Estimates, from a fitted model

# ML-estimated lattice constant c [Å]
ErCuPt [P6̄2m] 5.2
TbSb2 [P63/mmc] 8.4
Y0.392Lu0.3528Gd0.2352Bi0.02VO4 [I41/amd] 6.5
La₀.₅₅Y₀.₄₅FeAsO [P4/nmm] 8.9
Sr(HO)₂ [P3̄m1] 4.83
Nb₂Ge₀.₂₄As₀.₇₆C [P6₃/mmc] 13.4
Ba₇Nb₄CrO₂₀ [P3m1] 12.2
SmTaAsO [P4/nmm] 11.1
Ce₃Fe₄Cl [I4/mcm] 9.0
Sr₃Nb₂N₆ [I4/mmm] 16.2
Al₆Ga₅O₁₅I₃ [P6₃/m] 8.3
InS6P2H6N [P63mc] 9.2
V4Re2Te8 [R-3] 11.5
TiZrMgAl [P63/mmc] 9.0
EuCu1.76As1.94P0.06 [I4/mmm] 11.4
Zr₅AgSn₃ [P6₃/mcm] 5.8